Estimates from a network trained on simulations for known or invented materials (not simulated directly):

With ML-r2SCAN, we obtain for the (0001) surface of CdSn2As2 (space group R-3m) a vacuum work function of 4.4 eV. With ML-HSE06 + SOC, we obtain for Si0.125Ge0.875/Si0.90625Ge0.09375 on Si(001) (remark: this method failed a lab check) a hole barrier from Si0.125Ge0.875 into Si0.90625Ge0.09375 of 0.8 eV. Calculations on As vacancy in As2S5 (space group P-1) with ML-r²SCAN+rVV10 with HSE06 band edges (remark: further charges may be stable) yield a (0/-) level relative to the valence band maximum of 1.1 eV. Calculations on Pb2(CO3)F2 (space group Pbcn) with ML-r2SCAN yield a B_0 of 57 GPa. With ML-RPBE, we obtain for the (001) facet of Cu33Ag7 (space group P1) an oxygen adsorption energy calculated with the RPBE functional of 0.8 eV. Calculations on HfGe2 on top of diamond (110) with ML-r2SCAN yield an interfacial energy σ of 3.3 J/m2. With ML-r2SCAN, we obtain for KMoTe2 (space group P63/mmc) (remark: without LO-TO splitting) a highest-frequency Γ mode without LO–TO splitting of 226 cm^-1. Calculations on Ru_Se in RbKSe (space group F-43m) with ML-r²SCAN+rVV10 with HSE06 band edges (remark: further charges may be stable) yield a (0/-) level relative to the valence band maximum of 2.7 eV. Calculations on CsBF4 (space group Cmcm) with ML-HSE06 yield an estimated band gap of 9.9 eV. Calculations on Ca2Pd5Ga5 (space group Pmmm) with ML-r2SCAN yield a shear modulus μ of 48 GPa. With ML-r2SCAN, we obtain for YScAl2O3N2 (space group Cmcm) an effective mass of a hole (m*_h) of 0.9 m0. With ML-r²SCAN+rVV10, we obtain for non-crystalline zinc-carbon (31 at.% Zn and 69 at.% C, 2.324 g/cc) (remark: a learned potential made the glass) a tensile modulus of 187 GPa.